Machine-learning estimates, not calculations

At the ML-predicted r2SCAN+rVV10 level, a LaNi2(111) [Fd-3m]/ZrMo2(111) [Fd-3m] junction shows a work of separation of 4.16 J/m².
According to ML-predicted r2SCAN+rVV10, a ZrRh3(100) [Pm-3m]/RbCaF3(100) [Pm-3m] junction (remark: this method failed a lab check: work of separation) has a work of separation of 0.92 J/m².
At the ML-predicted r2SCAN+rVV10 level, a Sn(100) [I41/amd]/K3P(0001) [P63/mmc] junction (remark: this method failed a lab check: work of separation) shows a work of separation of 0.47 J/m².
At the ML-predicted r2SCAN+rVV10 level, Hf(0001) on Ti2N(101) (remark: this method has passed no lab check, and failed one on pairs that react) shows a work of separation of 3.8 J/m².
According to ML-predicted r2SCAN+rVV10, Ni(001) on NiSi(111) (MnP structure) (remark: this method has passed no lab check, and failed one on pairs that react) has a work of separation of 4.38 J/m².
At the ML-predicted r2SCAN+rVV10 level, CuPd(110) on VSi-terminated V3Si(001) (remark: this method has passed no lab check, and failed one on pairs that react) shows a work of separation of 4.25 J/m².
At the ML-predicted r2SCAN+rVV10 level, a NbC(100) [Fm-3m]/TaN(100) [Fm-3m] junction shows a work of separation of 3.5 J/m².
At the ML-predicted r2SCAN+rVV10 level, a Ni(100) [Fm-3m]/YZn(110) [Pm-3m] junction shows a work of separation of 3.96 J/m².
According to ML-predicted r2SCAN+rVV10, a CuAl(001) [C2/m]/Pt(110) [Fm-3m] junction has a work of separation of 5.16 J/m².
At the ML-predicted r2SCAN+rVV10 level, a Sn(101) [I41/amd]/BaMg2As2(10-11) [P-3m1] junction (remark: this method failed a lab check: work of separation) shows a work of separation of 0.71 J/m².
At the ML-predicted r2SCAN+rVV10 level, a TiAl(001) [P4/mmm]/ZrTe(10-10) [P-6m2] junction shows a work of separation of 2.99 J/m².
According to ML-predicted r2SCAN+rVV10, La(001) on Ti-terminated Ti2AlC(0001) (remark: this method has passed no lab check, and failed one on pairs that react) has a work of separation of 2.52 J/m².
At the ML-predicted r2SCAN+rVV10 level, an Al(111) [Fm-3m]/Ba3V2O8(0001) [R-3m] junction (remark: this method failed a lab check: work of separation) shows a work of separation of 0.31 J/m².
According to ML-predicted r2SCAN+rVV10, an YSi(001) [Cmcm]/TaN(100) [Fm-3m] junction has a work of separation of 1.68 J/m².
According to ML-predicted r2SCAN+rVV10, a SrAg5(0001) [P6/mmm]/Re(10-11) [P63/mmc] junction has a work of separation of 3.06 J/m².
At the ML-predicted r2SCAN+rVV10 level, F-43m AgI(110) on I4mm BaSrTi2O6(100) [perovskite (110)] shows a work of separation of 0.57 J/m².